Surrogate-model predictions for possibly hypothetical materials (not first-principles results):

At the ML-r2SCAN level, Zn<sub>2</sub>TiGeN<sub>4</sub> [I-4] shows a largest squared electromechanical coupling factor for thickness-shear vibration of 1.1 %.

At the ML-r2SCAN+rVV10 level, Cs<sub>2</sub>Hg<sub>3</sub>Si<sub>2</sub>S<sub>8</sub> [P-1] shows an elastic anisotropy index Aᵁ of 1.37.

According to ML-r2SCAN+rVV10, a Co<sub>2</sub>FeAl(110)/Li(110) junction has a contact potential difference (CPD) of 1.59 eV.

According to ML-r2SCAN, the Hf-Nb-Ir compound Hf<sub>5</sub>Nb<sub>2</sub>Ir [I4/mmm] has an atomisation energy per atom of 6.76 eV/atom.